Surrogate-model predictions for real and hypothetical materials (not simulated directly):

ML-r2SCAN+rVV10 run on amorphous B55Si25Y20 oxynitride with 17% N (remark: a learned potential made the glass) finished: formation energy = -2.6 eV/atom